| compound | symmetry | functional | bulk modulus K [GPa] |
|---|---|---|---|
| BiFe5 | P6/mmm | ML-DFT-r2SCAN | 112 |